Machine-learning estimates, not calculations

When Pt in interstitial configuration in the +2 charge state in zinc-blende ZnS is calculated with ML-estimated r2SCAN, the migration barrier is 0.97 eV.
We ran surrogate r2SCAN on C_Ni–V_Ni pair in NiSi (orthorhombic) and found that its hopping barrier for long-range diffusion is 2.04 eV.
When mobile interstitial Sb carrying total charge 0 in ZnSe (zinc-blende) is calculated with estimated HSE06, the migration barrier is 0.62 eV.
We ran surrogate r2SCAN on interstitially diffusing Sn [+2] in monoclinic ZrO2 and found that its rate-limiting migration barrier is 2.47 eV.
We ran ML-estimated r2SCAN on the +1 state of diffusing Fe interstitials in β-Ga2O3 and found that its rate-limiting migration barrier is 0.17 eV.
We ran ML-predicted HSE06 on the 0 state of Hf interstitial in Ge (diamond-cubic) and found that its migration barrier is 1.89 eV.
When the interstitial C atom in charge state +2 in In2O3 (bixbyite) is calculated with ML-estimated r2SCAN, the migration barrier is 1.58 eV.
We ran ML-r2SCAN on interstitially diffusing Sc in charge state +1 in AlN (P63mc) (wurtzite) and found that its hopping barrier for long-range diffusion is 1.82 eV.